ML-r2SCAN gives the (C_P + P_C) defect complex in rhombohedral B8C3NNb2P4 (space group R-3m) (charge: 0) a formation energy of a pair of neighbouring anti-site defects of 1.75 eV.

ML-r2SCAN predicts that the (Ta_Ga + Ga_Ta) defect complex in tetragonal GaLi2Ta (space group P4mm) (charge: 0) has a formation energy of a pair of neighbouring anti-site defects of 1.18 eV.

ML-r2SCAN predicts that the (Ru_Ti + Ti_Ru) defect complex in hexagonal PRuTi (space group P-62m) (charge: 0) has a formation energy of a pair of neighbouring anti-site defects of 1.66 eV.

ML-r2SCAN predicts that the (O_Se + Se_O) defect complex in cubic O3SeZn4 (space group P-43m) (charge: 0) has a formation energy of a pair of neighbouring anti-site defects of 0.16 eV.

ML-r2SCAN predicts that Pt and Ca on each other's sites in Ca3Pt2 (space group P4/mbm) (charge: 0) has a formation energy of a pair of neighbouring anti-site defects of 3.32 eV.

ML-r2SCAN gives the interchange of one Fe atom and one V atom in tetragonal CrFeV2 (space group P4/mmm) (charge: 0) a formation energy of a pair of neighbouring anti-site defects of 0.43 eV.

ML-r2SCAN predicts that the (Ir_Ba + Ba_Ir) defect complex in hexagonal Ba5Ir3O12 (space group P-62m) (charge: 0) has a formation energy of a pair of neighbouring anti-site defects of 4.30 eV.

ML-r2SCAN predicts that the (Zn_Cr + Cr_Zn) defect complex in monoclinic Ca2Cr6O21Zn (space group P2/m) (charge: 0) has a formation energy of a pair of neighbouring anti-site defects of 3.29 eV.

ML-r2SCAN gives the (Ir_Sb + Sb_Ir) defect complex in cubic IrSb2 (space group Pa-3) (charge: 0) a formation energy of a pair of neighbouring anti-site defects of 3.89 eV.

ML-r²SCAN+rVV10 predicts that the (Sr_Cu + Cu_Sr) defect complex in orthorhombic CuErS3Sr (space group Cmcm) (charge: 0) has a formation energy of a pair of neighbouring anti-site defects of 4.89 eV.

ML-r2SCAN predicts that the (Be_Nb + Nb_Be) defect complex in monoclinic Be4Nb2O9 (space group P21/c) (charge: 0) has a formation energy of a pair of neighbouring anti-site defects of 2.37 eV.

ML-r²SCAN+rVV10 gives the (Bi_Sb + Sb_Bi) defect complex in monoclinic BiSbTe3 (space group P2/m) (charge: 0) a formation energy of a pair of neighbouring anti-site defects of -0.02 eV.